Estimates for ideal, clean interfaces

[estimated r²SCAN+rVV10] Ga (001) [Cmce]/SrAg5 (0001) [P6/mmm] interface: separation work = 1.7 J/m²
[estimated r²SCAN+rVV10] Pt (111) [Fm-3m]/BaTiO3 (100) [P4mm] interface (remark: this method failed a lab check: work of separation): separation work = 1.5 J/m²
[estimated r²SCAN+rVV10] I4/mmm Bi2O2Te(112) on Pnma SrZnO2(001): separation work = 1.3 J/m²
[estimated r²SCAN+rVV10] Nb3Pt (111) [Pm-3n]/HfO2 (111) [Fm-3m] interface (remark: this method failed a lab check: work of separation): separation work = 2 J/m²
[estimated r²SCAN+rVV10] Cmcm BaPd(010) on Fm-3m InTe(111): separation work = 1.3 J/m²
[estimated r²SCAN+rVV10] Ga (001) [Cmce]/La2Zr2O7 (110) [Fd-3m] interface (remark: this method failed a lab check: work of separation): separation work = 0.7 J/m²
[estimated r²SCAN+rVV10] NbRuSb (110) [F-43m]/MoTe2 (0001) [P6_3/mmc] interface: separation work = 0.9 J/m²
[estimated r²SCAN+rVV10] RuAl (110) [Pm-3m]/Fe (110) [Im-3m] interface: separation work = 4.4 J/m²
[estimated r²SCAN+rVV10] Ti3Ge (110) [I-4]/Ga2O3 (01-12) [R-3c] interface (remark: this method failed a lab check: work of separation): separation work = 3.1 J/m²
[estimated r²SCAN+rVV10] Fm-3m NbC(100) on Pm-3m ScPt3(100): separation work = 2.9 J/m²
[estimated r²SCAN+rVV10] Nb4O5 (100) [P4_2/nmc]/CoAl (110) [Pm-3m] interface: separation work = 3.4 J/m²
[estimated r²SCAN+rVV10] NdAlO3 (10-14) [R-3c]/GaP (110) [F-43m] interface: separation work = 1 J/m²
[estimated r²SCAN+rVV10] Ti (0001) [P6_3/mmc]/Cu3Sn (100) [Pmmn] interface: separation work = 3.6 J/m²
[estimated r²SCAN+rVV10] Sr-terminated SrHfO3 (010) (orthorhombic perovskite type) covered by Ir (001) (remark: this method failed a lab check: a work of adhesion's change between two substrates): ideal work of separation (W_sep) = 1.3 J/m²
[estimated r²SCAN+rVV10] NiTe2 (0001) [P-3m1]/NbRu (110) [P4/mmm] interface: separation work = 2.5 J/m²
[estimated r²SCAN+rVV10] BaMg2As2 (10-11) [P-3m1]/SiC (100) [F-43m] interface: separation work = 2.1 J/m²
[estimated r²SCAN+rVV10] Fd-3m ZnFe2O4(100) on P42/ncm AuBr(001): separation work = 0.4 J/m²
[estimated r²SCAN+rVV10] F-43m LiZnN(110) on R-3 Ba2BiSbO6(10-14): separation work = 1.8 J/m²
[estimated r²SCAN+rVV10] PtSi (011) [Pnma]/Ge (111) [Fd-3m] interface (remark: this method failed a lab check: work of separation): separation work = 2 J/m²
[estimated r²SCAN+rVV10] Pm-3m VTc(110) on Fm-3m HoTe(100): separation work = 2.4 J/m²
[estimated r²SCAN+rVV10] P63/mmc Ti3Al(0001) on Pn-3m Cu2O(111) (remark: this method failed a lab check: work of separation): separation work = 4.4 J/m²
[estimated r²SCAN+rVV10] LuMg (100) [Pm-3m]/Ca2GeO4 (100) [Pnma] interface (remark: this method failed a lab check: work of separation): separation work = 1.2 J/m²
[estimated r²SCAN+rVV10] CuAl (001) [C2/m]/Pt2Si (100) [I4/mmm] interface: separation work = 3.1 J/m²
[estimated r²SCAN+rVV10] MgO (100) [Fm-3m]/FeSe2 (101) [Pnnm] interface: separation work = 0.4 J/m²